Neural-network predictions for possibly hypothetical materials (not simulated directly).

Calculations on a F4̄3m GaSb(110)/R3̄m NaErS₂(0001) junction with ML-r2SCAN+rVV10 (remark: this method failed a lab check) yield a work of separation of 0.23 J/m².
With ML-r2SCAN+rVV10, we obtain for a P4₂/mnm MgSb₂O₆(101)/R3̄m CaGa₂As₂(112̄0) junction (remark: this method failed a lab check) a work of separation of 1.60 J/m².